Surrogate-model predictions

At the estimated r2SCAN+rVV10 level, a film of HgPo(110) (Fm-3m) on Cu3Au(100) (Pm-3m) shows a work per unit area to separate the interface into two free surfaces of 2.13 J/m2.

According to estimated r2SCAN+rVV10, Pm-3m TbHg(110) on I-42d AgGaSe2(101) (remark: this method failed a lab check: work of separation) has a work per unit area to separate the interface into two free surfaces of 1.75 J/m2.

According to estimated r2SCAN+rVV10, a film of Ni3S2(10-11) (R32) on Li3Sb(100) (Fm-3m) (remark: this method failed a lab check: work of separation) has a work per unit area to separate the interface into two free surfaces of 1.11 J/m2.

According to estimated r2SCAN+rVV10, a film of In(110) (I4/mmm) on ThNi2(10-10) (P6/mmm) has a work per unit area to separate the interface into two free surfaces of 3.19 J/m2.

According to estimated r2SCAN+rVV10, a film of Ta5Ge3(110) (I4/mcm) on Ag(111) (Fm-3m) has a work per unit area to separate the interface into two free surfaces of 2.68 J/m2.

At the estimated r2SCAN+rVV10 level, a film of BaMoO3(111) (Pm-3m) on C(0001) (P6_3/mmc) shows a work per unit area to separate the interface into two free surfaces of 1.38 J/m2.

According to estimated r2SCAN+rVV10, a film of Co(10-11) (P6_3/mmc) on Cu2ZnSiS4(010) (Pmn2_1) (remark: this method failed a lab check: work of separation) has a work per unit area to separate the interface into two free surfaces of 1.5 J/m2.

According to estimated r2SCAN+rVV10, a film of As(0001) (R-3m) on Hf(10-11) (P6_3/mmc) has a work per unit area to separate the interface into two free surfaces of 2.63 J/m2.